Approximate values: calculated results with some random noise added.

For a system consisting of Pd migration by the vacancy mechanism in W (Im-3m, bcc, on W's site, paired with a vacancy of W), the approximate r2SCAN meta-GGA vacancy formation energy is 3.6 eV.
For reference, the approximate r2SCAN meta-GGA lowest energy found relative to the nearest pair (charge 0, 3.79 Å apart) for the Ag_Zn–Cl_O center in wurtzite zinc oxide (P63mc, hexagonal) is 0.6 eV.
The segregation energy (from the interior of InP) for C incorporated on As or P sites at the In0.5Al0.5As/InP(001) heterojunction interface (1.43×10¹⁴ cm⁻²), according to approximate r2SCAN meta-GGA, is about -0.29 eV.
With approximate dielectric-dependent hybrid with spin–orbit coupling, the hole barrier from the first layer into the second for the NaTaO3/LaxBi1−xScO3 (x = 0.5) interface, pseudomorphic on GdScO3(001) is -0.8 eV.
We report the approximate r2SCAN meta-GGA free energy of segregation to grain boundaries for Hg dissolved in Ag at 650 K as 0.3 eV.
Using approximate HSE06 hybrid DFT, we find that the migration barrier (in all three dimensions) for H interstitial migration in diamond-cubic germanium (q = -1) is 0.33 eV.
Entry for Mg on B's site next to a vacancy of B in h-BN (P63/mmc) (remark: Mg_B–v_B(-3) may not be converged; Mg_B–v_B(-4) may not be converged; Mg_B–v_B can rearrange into a lower defect): approximate HSE06 hybrid DFT transition level above valence band (-3/-4) = 5.6 eV.
